YScAgNb in I4/mcm, #140 was studied in ML-r²SCAN, where its Poisson's ratio ν equals 0.344. Within ML-r²SCAN, La9OAl2 in P4/mmm, #123 is found to have a Poisson's ratio ν of 0.266. Within ML-r²SCAN, Mg2Au6In in C2/m, #12 is found to have a Poisson's ratio ν of 0.396. Within ML-r²SCAN, Bi4PdGa2 in P-1, #2 is found to have a Poisson's ratio ν of 0.350. Within ML-r²SCAN+U, Sr2ZnRuO6 in P21/c is found to have a Poisson's ratio ν of 0.340. Y15Zn4Co4Rh17 in P4/mmm, #123 was studied in ML-r²SCAN, where its Poisson's ratio ν equals 0.332. AsVO4 in Pnma, #62 was studied in ML-r²SCAN+rVV10, where its Poisson's ratio ν equals 0.218. SrLaAlGeO6 in F-43m, #216 was studied in ML-r²SCAN, where its Poisson's ratio ν equals 0.230. Ce12Sc3InN2 in P-31c was studied in ML-r²SCAN, where its Poisson's ratio ν equals 0.242. Li2MgSi in F-43m, #216 was studied in ML-r²SCAN, where its Poisson's ratio ν equals 0.148. Ca2Cu2AsSb in P-6m2 was studied in ML-r²SCAN, where its Poisson's ratio ν equals 0.228. TaVMo6 in P4/mmm, #123 was studied in ML-r²SCAN, where its Poisson's ratio ν equals 0.312. Ba2Ca4Co9B6 in Imm2, #44 was studied in ML-r²SCAN, where its Poisson's ratio ν equals 0.270. Ca2Pt6Si in C2/m, #12 was studied in ML-r²SCAN, where its Poisson's ratio ν equals 0.342. Within ML-r²SCAN, Rb4BBi3O12 in Im-3m, #229 is found to have a Poisson's ratio ν of 0.261. Within ML-r²SCAN, Pd3Ru10O24 in P-3m1, #164 is found to have a Poisson's ratio ν of 0.324. Ag2Pd12SeS in P4/mmm was studied in ML-r²SCAN, where its Poisson's ratio ν equals 0.396. Ba3AlB in C2/m, #12 was studied in ML-r²SCAN+rVV10, where its Poisson's ratio ν equals 0.288. Sc3Au2Al in P4/mmm, #123 was studied in ML-r²SCAN, where its Poisson's ratio ν equals 0.321. Within ML-r²SCAN, ZrNiIrZn in I-4m2, #119 is found to have a Poisson's ratio ν of 0.352. LuCo4B in P6/mmm, #191 was studied in ML-r²SCAN, where its Poisson's ratio ν equals 0.300. Be3Au2Al2 in C2/m, #12 was studied in ML-r²SCAN, where its Poisson's ratio ν equals 0.328. Within ML-r²SCAN, AgMn2InTe4 in I-42m, #121 is found to have a Poisson's ratio ν of 0.367. Within ML-r²SCAN, VCo3Ni2Ag3P2 in P-1, #2 is found to have a Poisson's ratio ν of 0.346. LuAgSnS4 in Imma, #74 was studied in ML-r²SCAN, where its Poisson's ratio ν equals 0.347. Within ML-r²SCAN+U, NH4VAs2O7 in P21/c is found to have a Poisson's ratio ν of 0.250. Within ML-r²SCAN, BaMg2Ni3Pd6 in Fmm2, #42 is found to have a Poisson's ratio ν of 0.336. Within ML-r²SCAN, YMgFe2 in P63/mmc, #194 is found to have a Poisson's ratio ν of 0.266. Within ML-r²SCAN, PdPt2Au in Cmmm, #65 is found to have a Poisson's ratio ν of 0.381. Sc4PtAgAl2 in R-3m, #166 was studied in ML-r²SCAN, where its Poisson's ratio ν equals 0.320. Within ML-r²SCAN+U, RuIrAsO6 in P-31c, #163 is found to have a Poisson's ratio ν of 0.288. Within ML-r²SCAN, SrEuVSiO7 in C2/m, #12 is found to have a Poisson's ratio ν of 0.322.